Neural-network predictions for real and hypothetical materials (not simulated directly):

Ca6Bi3P in P21/c, (11-3) surface, from the bulk band edges | ML-HSE06 | VBM depth below vacuum 3.54 eV
CuCoCr4S8 in F-43m, (100) surface | ML-RPBE | Ead of Cl using RPBE -0.09 eV
BeF₂ (101̄1)/Ge (100) interface, fit 2 | ML-r2SCAN+rVV10 with HSE06 band edges | barrier height for holes going from BeF₂ to Ge -7.25 eV
ZrAl₈C₇ in R3̄m, neutral C vacancy, C-rich limit | ML-r2SCAN | defect formation energy 0.69 eV
Cu (001) coating on TiO2-terminated BaTiO₃ (001) (cubic perovskite type) | ML-r2SCAN+rVV10 with HSE06 band edges | Ec − EF at the interface -0.03 eV
CdMnV2O7 in C2 | ML-r2SCAN+U | formation enthalpy -2.21 eV atom⁻¹
Sr₂B₂O₅ (101)/Nd₂S₃ (101) interface | ML-r2SCAN+rVV10 with HSE06 band edges (remark: 4f levels left out) | barrier height for holes going from Sr₂B₂O₅ to Nd₂S₃ -2.23 eV
Na3ThAg3As3 in Cmmm | ML-r2SCAN+rVV10 | shear elastic modulus 28.8 GPa
Cu₃Au (111) coating on BaO (110) (rock salt type) | ML-r2SCAN+rVV10 with HSE06 band edges | Ec − EF at the interface 1.08 eV
a-Se-S-Ge (32 at.% S and 21 at.% Ge, balance Se) | ML-r2SCAN+D3 (remark: a learned potential made the glass) | estimated bandgap energy with band tails omitted 2.01 eV
Cs2Ni8Te7Se28O3 in I-4m2, (112) surface | an ML model of the study of adsorption in HSE06 (starting from r2SCAN's structures) | NH₃ adsorption energy (HSE06) -0.90 eV
In₁₅Sb₅Te₉S₆(101) slab in Pmm2 | ML-r2SCAN+rVV10 | VBM depth below vacuum 5.35 eV
Al₀.₃₁₂₅In₀.₆₈₇₅As–Al₀.₁₂₅In₀.₈₇₅As heterointerface, (110) orientation, at the in-plane lattice constant of GaSb | ML-HSE06 + spin-orbit coupling (remark: this method failed a lab check) | barrier height for electrons going from In₀.₆₈₇₅Al₀.₃₁₂₅As to In₀.₈₇₅Al₀.₁₂₅As -0.16 eV
CuZn(110) on CaWO4(001) (scheelite structure) | ML-r2SCAN+rVV10 (remark: this method failed a lab check) | interfacial cleavage energy 0.43 J/m^2
SrHfO3/LaScO3 on LaGaO3(001) | an ML model of a dielectric-dependent hybrid + spin-orbit coupling (remark: this method failed a lab check) | barrier height for electrons going from SrHfO₃ to LaScO₃ 0.39 eV
P₀.₆Zr₀.₄O₂.₃ gate dielectric on GaN | ML-r2SCAN with hybrid band edges (remark: a learned potential made the glass; this method failed a lab check) | conduction band offset (barrier for electrons) 3.19 eV
AlSb₀.₃₇₅As₀.₆₂₅–AlSb₀.₉₃₇₅As₀.₀₆₂₅ heterointerface, (110) orientation, at the in-plane lattice constant of GaSb | ML-HSE06 + spin-orbit coupling (remark: this method failed a lab check) | barrier height for holes going from AlAs₀.₆₂₅Sb₀.₃₇₅ to AlAs₀.₀₆₂₅Sb₀.₉₃₇₅ -0.19 eV
GaAs0.4375Sb0.5625/In0.25Al0.75P on InP(001) | ML-HSE06 + spin-orbit coupling (remark: this method failed a lab check) | barrier height for electrons going from GaAs₀.₄₃₇₅Sb₀.₅₆₂₅ to In₀.₂₅Al₀.₇₅P -0.07 eV
a-SiAlON (31.1 at.% Si, 7.3 at.% Al, 38.8 at.% O and 22.8 at.% N) | an ML model of a learned potential | mass density (ρ) 2.67 g/cm³
Ca₄Cu₂Al₃ in C2/m | ML-r2SCAN | shear elastic modulus 23.7 GPa
amorphous Ge10In73Se17 | ML-r2SCAN with HSE06's shift (remark: a learned potential made the glass; this method failed a lab check) | estimated Tauc bandgap Eg 0.43 eV
amorphous Bi52Si37Hf11 oxide | ML-r2SCAN with HSE06's shift (remark: a learned potential made the glass; this method failed a lab check) | estimated Tauc bandgap Eg 3.94 eV
MnPt (110) on PtSe₂ (0001) | ML-r2SCAN+rVV10 (remark: this method failed a lab check) | work of separation (WoS) 1.47 J/m^2
GdInSe2 in R-3m | ML-HSE06 | electronic dielectric constant 8.3